Machine-learning estimates, not calculations

Formula, Symmetry, Case, Functional, Result
polar orthorhombic HfO2, Pca2_1, In-Sr pair (In(Hf)–Sr(Hf)), estimated hybrid DFT (HSE06), binding energy (positive if they attract) (In_Hf(-1) + Sr_Hf(+1) → In_Hf–Sr_Hf(0)) 0.6 eV
Si, -, Pt-N pair (Pt(Si)–N(i)), ML-predicted hybrid DFT (HSE06), binding energy (positive if they attract) (Fermi level at mid-gap) 1.47 eV